crystal  space group  method  result
barium scandium platinum germanide Ba₂ScPt₇Ge₃  I4₁md, tetragonal  ML-r2SCAN  interband contribution to ε_2 at 0.5 eV 52
Ac2MgTi  P4/mmm  ML-r2SCAN  maximum plasma frequency 2.93 eV
Lu₂OTa  C2/c, monoclinic  ML-r2SCAN  wavelength of the dip in reflectivity 504 nm
iron rhodium sulfide FeRh₄S₈  F4̄3m, cubic  ML-r2SCAN  imaginary relative permittivity (2nk) at 633 nm 11.2